Surrogate-model predictions

We ran surrogate r2SCAN+rVV10 on Mn3Ga(001) grown on AlNbO4(20-1) (remark: this method failed a lab check: work of separation) and found that its work of separation is 0.93 J/m².
We ran surrogate r2SCAN+rVV10 on Sr2NBr(10-14) grown on SrMg2Sb2(0001) and found that its work of separation is 1.04 J/m².